Calculated results with some random noise added

1. monoclinic HfO2, Ti in place of one Hf atom next to Zr in place of one Hf atom: approximate HSE06 ε(0/-1) above the valence band maximum 3.67 eV